Surrogate-model predictions for real and hypothetical materials (not first-principles results)

InAlP₂ (110) covered by NbIr₃ by ML-r2SCAN meta-GGA → interfacial energy σ 0.94 J/m²